Surrogate-model predictions

[estimated HSE06] monoclinic HfO2 (space group P21/c), Lu on Hf's site next to Mg on Hf's site (remark: shallow levels aren't counted): (-1/-3) transition level above the valence band = 1.68 eV
[ML-predicted HSE06] 4H-SiC, nitrogen incorporated on the silicon sublattice complexed with arsenic incorporated on the carbon sublattice (N(Si)–As(C)) (remark: shallow levels aren't counted): donor ionization energy (+1/0) = 1.48 eV
[ML-predicted HSE06] alpha-Al2O3 (space group R-3c), indium incorporated on the aluminum sublattice complexed with chlorine incorporated on the oxygen sublattice (In(Al)–Cl(O)): Eb (Fermi energy at the valence band edge, positive if bound) = 0.09 eV
[ML-predicted HSE06] monoclinic ZrO2, gallium incorporated on the zirconium sublattice complexed with carbon incorporated on the zirconium sublattice (Ga(Zr)–C(Zr)): Eb (neutral pair from neutral constituents, positive if bound) = 0.97 eV